Values estimated by a neural network for possibly hypothetical materials (not first-principles results)

[ML-DFT-r2SCAN] tetragonal PtLaGe3 (space group I4mm, tetragonal): bulk modulus = 105 GPa
[ML-r2SCAN+rVV10] rhombohedral ZrSnF6 (space group R-3m, rhombohedral): shear modulus = 20.4 GPa
[an ML model of a learned potential] glassy Y0.64Sc0.22Ta0.14O1.093N0.364: density = 5.26 g/cm³
[an ML model of a dielectric-dependent hybrid+SOC] BaTi0.5Hf0.5O3/SrZrO3 heterojunction on a (001) LaInO3 substrate (remark: this method failed a lab check): electron barrier from the first layer into the second = 1.29 eV
[ML-r2SCAN with hybrid band edges] InGaP2/a-Y0.7Zr0.3O1.65 interface (remark: a learned potential made the glass; this method failed a lab check): electron barrier = 1.74 eV
[ML-r2SCAN+rVV10] orthorhombic InDy2Te (space group Cmcm, orthorhombic), (130) facet: surface energy = 0.85 J/m²
[ML-DFT-r2SCAN] orthorhombic Cd2PdZr (space group Cmcm, orthorhombic), (170) facet: surface energy = 1.18 J/m²
[ML-r2SCAN+rVV10] triclinic C12H12VN2O8 (space group P-1, triclinic): energy of formation = -0.62 eV per atom
[ML-DFT-HSE06] Th2TaCu4SbO13 (space group P4/n), (101) surface, from the bulk band edges: ionization potential = 7.05 eV
[ML-DFT-r2SCAN] W (space group Im-3m), dilute In solute: heat of solution from its element = 1.98 eV
[ML-DFT-r2SCAN] hexagonal Nb12N13 (space group P6_3/m, hexagonal), (0001) facet: work function = 4.29 eV
[ML-DFT-PBEsol] rhombohedral Bi6PdIr (space group R-3, rhombohedral), (21-34) facet: surface energy = 0.55 J/m²